Values estimated by a neural network

crystal & symmetry & system & method & remark & result \\
\hline
Y(0001) on WO3(001) (monoclinic tungsten trioxide structure) & - & - & ML-r2SCAN+rVV10 & this method failed a lab check & contact angle 6 deg \\
Ag2Al4U3 & C2/m, #12 & - & ML-r²SCAN & - & elastic tensor component C44 54 GPa \\
YS/O-terminated diamond(110) stack & - & - & ML-r2SCAN with HSE06 band edges & this method failed a lab check & φ_Bp 1.6 eV \\
Bi3Hf2Pd10Sc2Sr3 & P4/mmm, #123 & - & ML-r²SCAN & - & RMS Fermi velocity 5.0 ×10⁵ m/s \\
Ti5Te3 & P63/mcm & (10-10) surface & ML-r²SCAN & - & isotropic part of the surface stress tensor (positive for tension) 1.8 N/m \\
GeIrSi2Sr & I4mm, #107 & - & ML-r²SCAN & - & g(E_F) 0.34 per eV per atom \\
Y6Ca23Ru & Fm-3m & - & ML-r²SCAN & - & longitudinal acoustic velocity 4.0 km s⁻¹ \\
Ca2MnPtO6 & C2/m & - & ML-r2SCAN+U & - & largest atom-resolved magnetic moment 2.7 Bohr magnetons \\